Crystal	Method	Remark	Conduction band lineup (insulator measured from the semiconductor) [eV]
amorphous Al0.7Zr0.3O1.2N0.3 on GaN	ML-r2SCAN with hybrid band edges	a learned potential made the glass; this method failed a lab check	1.70
film of amorphous BN0.39O0.91 on ML MoS2	ML-r2SCAN with hybrid band edges	a learned potential made the glass; this method failed a lab check	3.25
film of amorphous Ho0.8Zr0.2O1.37N0.15 on SiGe	ML-r2SCAN with hybrid band edges	a learned potential made the glass; this method failed a lab check; 4f levels left out	1.87
amorphous Hf0.7Nb0.3O1.84N0.2 on GaN	ML-r2SCAN with hybrid band edges	a learned potential made the glass; this method failed a lab check	0.95